- junction between β-Al<sub>1.25</sub>In<sub>0.25</sub>Ga<sub>0.5</sub>O<sub>3</sub> and β-(Al<sub>x</sub>Ga<sub>1−x</sub>)<sub>2</sub>O<sub>3</sub> (x = 0.25), strained to β-Al<sub>0.75</sub>Ga<sub>1.25</sub>O<sub>3</sub> (−201): an ML model of a dielectric-dependent hybrid + SOC (remark: this method failed a lab check) conduction-band offset (β-Al<sub>0.5</sub>Ga<sub>1.5</sub>O<sub>3</sub> minus β-Al<sub>1.25</sub>In<sub>0.25</sub>Ga<sub>0.5</sub>O<sub>3</sub>) -0.40 eV
- junction between β-Al<sub>1.25</sub>In<sub>0.25</sub>Ga<sub>0.5</sub>O<sub>3</sub> and β-(Al<sub>x</sub>Ga<sub>1−x</sub>)<sub>2</sub>O<sub>3</sub> (x = 0.375), strained to β-AlIn<sub>0.25</sub>Ga<sub>0.75</sub>O<sub>3</sub> (−201): an ML model of a dielectric-dependent hybrid + SOC (remark: this method failed a lab check) conduction-band offset (β-Al<sub>0.75</sub>Ga<sub>1.25</sub>O<sub>3</sub> minus β-Al<sub>1.25</sub>In<sub>0.25</sub>Ga<sub>0.5</sub>O<sub>3</sub>) -0.20 eV
- junction between β-(Al<sub>x</sub>Ga<sub>1−x</sub>)<sub>2</sub>O<sub>3</sub> (x = 0.625) and β-Al<sub>x</sub>In<sub>1−x</sub>GaO<sub>3</sub> (x = 0.5), strained to β-AlGaO<sub>3</sub> (−201): an ML model of a dielectric-dependent hybrid + SOC (remark: this method failed a lab check) conduction-band offset (β-Al<sub>0.5</sub>In<sub>0.5</sub>GaO<sub>3</sub> minus β-Al<sub>1.25</sub>Ga<sub>0.75</sub>O<sub>3</sub>) -1.10 eV
- KNbO3/BiGa0.75In0.25O3 on YScO3(001): an ML model of a dielectric-dependent hybrid + SOC (remark: this method failed a lab check) conduction-band offset (BiGa<sub>0.75</sub>In<sub>0.25</sub>O<sub>3</sub> minus KNbO<sub>3</sub>) 1.23 eV